Approximate values from a learned model for real and hypothetical materials (not simulated directly)

Ba3YTe4 in Cmmm
functional: ML-r2SCAN+rVV10
lowest plasmon energy ħω_pl: 0.7 eV

cubic Ca₃Rh₄P₄ in I-43m
functional: ML-r2SCAN meta-GGA
lowest plasmon energy ħω_pl: 16.9 eV

tetragonal La₂Pt₄ZnAl₃ in P-4m2
functional: ML-r2SCAN meta-GGA
lowest plasmon energy ħω_pl: 13.3 eV

MgZnNiCu in F-43m
functional: ML-r2SCAN meta-GGA
lowest plasmon energy ħω_pl: 13.0 eV

tetragonal La₅Mg₃ in P4/mmm
functional: ML-r2SCAN meta-GGA
lowest plasmon energy ħω_pl: 10.4 eV

tetragonal TiPt₂Te₄ in P4₂/mnm
functional: ML-r2SCAN meta-GGA
lowest plasmon energy ħω_pl: 17.7 eV

orthorhombic Ba₄Hf₃Ni₃Bi₁₁ in Pmmn
functional: ML-r2SCAN+rVV10
lowest plasmon energy ħω_pl: 12.6 eV

tetragonal Sr₆La₄Sc₅ZnGa₅ in P4/mmm
functional: ML-r2SCAN meta-GGA
lowest plasmon energy ħω_pl: 11.1 eV

cubic SrMg₁₆Al₁₂ in I-43m
functional: ML-r2SCAN meta-GGA
lowest plasmon energy ħω_pl: 12.5 eV

Hf3Ta10Nb3V3B9 in I4mm
functional: ML-r2SCAN meta-GGA
lowest plasmon energy ħω_pl: 22.2 eV

Ba2Sc2Ni6Ge6As3 in P3m1
functional: ML-r2SCAN meta-GGA
lowest plasmon energy ħω_pl: 14.6 eV

trigonal Ba₃Zr₈Al₃Ga₂Ag₄ in P3m1
functional: ML-r2SCAN meta-GGA
lowest plasmon energy ħω_pl: 12.0 eV

tetragonal Y₆Zr₆Ge₁₁Ir₄ in P4mm
functional: ML-r2SCAN meta-GGA
lowest plasmon energy ħω_pl: 16.7 eV

monoclinic Ba₃In₅ in Cc
functional: ML-r2SCAN meta-GGA
lowest plasmon energy ħω_pl: 9.8 eV

cubic SrPt₃O₄ in Pm-3n
functional: ML-r2SCAN meta-GGA
lowest plasmon energy ħω_pl: 11.3 eV

cubic Y₄NiZn₁₂ in Im-3m
functional: ML-r2SCAN meta-GGA
lowest plasmon energy ħω_pl: 13.3 eV

tetragonal ZrRuPdAg in I-4m2
functional: ML-r2SCAN meta-GGA
lowest plasmon energy ħω_pl: 10.7 eV

CaRu2In in P63/mmc
functional: ML-r2SCAN meta-GGA
lowest plasmon energy ħω_pl: 11.6 eV

monoclinic Mg₂In₇ in C2/m
functional: ML-r2SCAN meta-GGA
lowest plasmon energy ħω_pl: 11.2 eV

Y4Ag2N in I4/mmm
functional: ML-r2SCAN meta-GGA
lowest plasmon energy ħω_pl: 11.7 eV

monoclinic Ca₃Zr₃Al₈ in C2/m
functional: ML-r2SCAN meta-GGA
lowest plasmon energy ħω_pl: 14.0 eV

Sr9Y3Ti10In12 in P1
functional: ML-r2SCAN meta-GGA
lowest plasmon energy ħω_pl: 12.0 eV

Eu4AuBiO in I4mm
functional: ML-r2SCAN+rVV10
lowest plasmon energy ħω_pl: 11.1 eV

La2P4Zn3Ga in P-4m2
functional: ML-r2SCAN meta-GGA
lowest plasmon energy ħω_pl: 14.9 eV